Within ML-r²SCAN, lithium fluoride (P3̄m1) is found to have a predicted a_V (lowest direct gap) of -7.3 eV.
Cu4 Hf1 O11 P2 (P1̄) was studied in ML-r²SCAN, where its predicted a_V (lowest direct gap) equals 0.2 eV.
Within ML-r2SCAN+U, Ni23OsO24 (P-3m1) is found to have a predicted a_V (lowest direct gap) of -0.7 eV.
Mo2 O7 Zn1 (C2) was studied in ML-r²SCAN, where its predicted a_V (lowest direct gap) equals 2.2 eV.
Within ML-r²SCAN, KSb3O8 (P21/c) is found to have a predicted a_V (lowest direct gap) of -6.3 eV.
Cu1 Ga1 Se4 Zn2 (I4̄2m) was studied in ML-r²SCAN, where its predicted a_V (lowest direct gap) equals -4.8 eV.
ZnSb2F8 (C2/m) was studied in ML-r2SCAN+rVV10, where its predicted a_V (lowest direct gap) equals 0.4 eV.
Hg1 K6 Te4 (P6₃mc) was studied in ML-r2SCAN+rVV10, where its predicted a_V (lowest direct gap) equals 0.6 eV.
Within ML-r2SCAN+U, Ca1 Cu3 Li2 O10 V1 (R3̄) is found to have a predicted a_V (lowest direct gap) of 0.0 eV.
Within ML-r²SCAN, yttrium calcium oxyborate (Cm) is found to have a predicted a_V (lowest direct gap) of -5.8 eV.
BaZn3Zr4Se12 (Im-3) was studied in ML-r²SCAN, where its predicted a_V (lowest direct gap) equals 1.8 eV.
CuZn(TeO3)2 (P21/c) was studied in ML-r²SCAN, where its predicted a_V (lowest direct gap) equals 0.4 eV.
Within ML-r2SCAN+U+rVV10, Cr2 F12 Mg1 (P1̄) is found to have a predicted a_V (lowest direct gap) of 0.3 eV.
Within ML-r²SCAN, lead orthovanadate (C2) is found to have a predicted a_V (lowest direct gap) of 1.5 eV.
La1 Na2 Nb1 O5 (P4/nmm) was studied in ML-r²SCAN, where its predicted a_V (lowest direct gap) equals -0.8 eV.
Within ML-r2SCAN+rVV10, O1 S5 Y4 (C2/m) is found to have a predicted a_V (lowest direct gap) of 3.2 eV.
Rb3AcFePb2O15 (P-1) was studied in ML-r2SCAN+U, where its predicted a_V (lowest direct gap) equals -0.3 eV.
Br1 O2 Si1 (Pm) was studied in ML-r2SCAN+rVV10, where its predicted a_V (lowest direct gap) equals 0.3 eV.
Within ML-r2SCAN+U, Fe4 Mg1 O6 S18 Sr3 Te8 (P2₁/m) is found to have a predicted a_V (lowest direct gap) of 1.4 eV.
Within ML-r2SCAN+rVV10, La1 P3 Sr3 (P2₁3) is found to have a predicted a_V (lowest direct gap) of 2.0 eV.
C₃H₆Sb₈Li₂O₄ (P1̄) was studied in ML-r2SCAN+rVV10, where its predicted a_V (lowest direct gap) equals 2.7 eV.
Within ML-r2SCAN+U, TlBi2NiO6 (R3) is found to have a predicted a_V (lowest direct gap) of 0.5 eV.
Within ML-r2SCAN+U, Cr2 O6 Zn1 (C2/m) is found to have a predicted a_V (lowest direct gap) of 0.7 eV.